Estimates, from a fitted model

ML-estimated band gap energy [electron volts]:
CoSr3N2O: 1.05
Zn0.96Hg0.04Se: 2.33
NbAg2KS4: 2.36
KTaZn3Se5O19: 4.16
Sn0.3Ca0.7S: 2.35
MgGe2P2: 1.37
Hg3Sn3Rb8TeSe14: 1.85
CsGa5Se6: 2.25
MoCuCsS3: 1.16
Nb2HfCa2Se4S15: 1.60
Sr3AsS4Cl: 2.82
AgBe3PS6: 3.06
Zn0.74Mn0.26Ga2Se4: 2.41
K3SiH7: 3.95
MgNa2S4Sn: 2.85
BaIn2S1.2Se2.8: 2.70
AgScSn0.85Si0.15S4: 1.63
Hf0.96Cu0.04O2 (P42/mnm): 4.91
KEuSiSe0.02S3.98: 1.72
Co0.99Ni0.01F2: 5.64
lithium tetrachloroaurate (LiAuCl4): 2.27
S7PbO5I: 2.50
Ag1.6Na0.4Te: 0.69
Nd2Se4O11: 4.48